These calculated values have been blurred a little, so none is exact.

Method: approximate HSE; property: charge-state transition level (2+/+) referenced to the VBM; structure: the Al<sub>Ga</sub>–As<sub>N</sub> center in wurtzite GaN; value: -0.15 eV.
[approximate HSE] The pairing energy for neutral pair from neutral constituents (energy released on pairing) for the In<sub>Ga</sub>–Sc<sub>Ga</sub> center in wurtzite GaN is about -0.03 eV.
At the approximate r²SCAN level, the activation barrier for 3D migration (upper bound) for diffusion of interstitial He in ZnO (P6<sub>3</sub>mc, No. 186, wurtzite, neutral) is 0.9 eV.
This section concerns a Hf<sub>Si</sub> center in β-Si<sub>3</sub>N<sub>4</sub>, whose charge-state transition level (0/−) referenced to the VBM in approximate r²SCAN is 4.57 eV.
The value we adopt for the approximate r2SCAN+rVV10 with HSE06 band edges n-type SBH of a tetragonal TiAlN<sub>2</sub>(001) [rock salt (100)] contact to orthorhombic Ag<sub>3</sub>AsS<sub>4</sub>(010) (remark: this method failed a lab check: a barrier's change between two metals on one substrate) is 0.3 eV.
Checked the approximate r2SCAN+rVV10 with HSE06 band edges valence band discontinuity ΔE<sub>v</sub> (positive if higher in HfS<sub>3</sub>) for In2Se3-tet on HfS3 (remark: this method failed a lab check: barrier for holes) and got -1.00 eV.
Within approximate r2SCAN+rVV10 with HSE06 band edges, the conduction band discontinuity ΔE<sub>c</sub> (positive if higher in Mo<sub>0.5</sub>W<sub>0.5</sub>Te<sub>2</sub>) for a Mo<sub>0.5</sub>W<sub>0.5</sub>Te<sub>2</sub>/InSe van der Waals heterostructure comes to 0.8 eV.
We consider vacancy-mediated Cl diffusion on the O sublattice in Sc<sub>2</sub>O<sub>3</sub> (Ia-3, No. 206, bixbyite, +1 charge state) (remark: At the lowest form or the saddle a carrier is only weakly bound, and spreads over much of the supercell), for which the approximate HSE ΔE<sub>m</sub> for 3D migration is 3.3 eV.
Going by approximate HSE, the impurity segregation energy (interface minus bulk Si<sub>0.5</sub>Ge<sub>0.5</sub>) for N in place of Ge or Si at the interface of Si0.5Ge0.5 on Si(001) (1.69×10¹⁴ per cm²) (remark: another sort of site lies lower; the alloy is an ordered stand-in) should be about -0.31 eV.
For diffusion of interstitial F in LiTaO<sub>3</sub> (R3c, No. 161, rhombohedral, -1 charge state), the approximate HSE ΔE<sub>m</sub> for 3D migration is about 1.06 eV.
